Ti(10$\bar{1}$1) on TaRu(101), lattice match 3 by ML-r²SCAN+rVV10 (remark: this method failed a lab check) -> work of separation 4.96 J/m²
bixbyite-type Pr$_{2}$O$_{3}$(110) on monoclinic Al$_{2}$O$_{3}$(100) by ML-r²SCAN+rVV10 (remark: this method failed a lab check) -> work of separation 1.08 J/m²
LaZn(110) on YOF(0001) by ML-r²SCAN+rVV10 (remark: this method failed a lab check) -> work of separation 0.61 J/m²
Cmcm LaRh(010) on Pnma PbCl2(001) by ML-r²SCAN+rVV10 (remark: this method failed a lab check) -> work of separation 1.12 J/m²
P-6m2 MoC(10-11) on P31c Si3N4(10-10) by ML-r²SCAN+rVV10 (remark: this method failed a lab check) -> work of separation 2.94 J/m²
Pd(100) on Ni$_{3}$Si(111) by ML-r²SCAN+rVV10 (remark: this method failed a lab check) -> work of separation 4.24 J/m²
Pm-3m Sr3BiN(110) on Pmn21 Ag3PS4(100) by ML-r²SCAN+rVV10 (remark: this method failed a lab check) -> work of separation 1.10 J/m²
Pm-3m LuMg(110) on Pnma TaVO5(100) by ML-r²SCAN+rVV10 (remark: this method failed a lab check) -> work of separation 2.84 J/m²
MoSi$_{2}$(110) on TiN(100) by ML-r²SCAN+rVV10 (remark: this method failed a lab check) -> work of separation 1.94 J/m²
GeS(100) on YSb(100) by ML-r²SCAN+rVV10 (remark: this method failed a lab check) -> work of separation 0.52 J/m²
Pnma SnSe(100) on Fm-3m NaCl(100), fit 2 by ML-r²SCAN+rVV10 (remark: this method failed a lab check) -> work of separation 0.26 J/m²
MnPt(110) on BaCu$_{2}$Se$_{2}$(101) by ML-r²SCAN+rVV10 (remark: this method failed a lab check) -> work of separation 1.90 J/m²
Tc(10$\bar{1}$0) on MgO$_{2}$H$_{2}$(0001) by ML-r²SCAN+rVV10 (remark: this method failed a lab check) -> work of separation 0.58 J/m²
rhombohedral GeTe(11$\bar{2}$0) on NiSi$_{3}$P$_{4}$(100) by ML-r²SCAN+rVV10 (remark: this method failed a lab check) -> work of separation 0.95 J/m²
Ti$_{3}$Se$_{4}$(10$\bar{1}$0) on RuO$_{2}$(100), lattice match 4 by ML-r²SCAN+rVV10 (remark: this method failed a lab check) -> work of separation 2.82 J/m²
P63/m Nb3Se4(11-20) on Cmcm Ca3VN3(010), fit 2 by ML-r²SCAN+rVV10 (remark: this method failed a lab check) -> work of separation 0.98 J/m²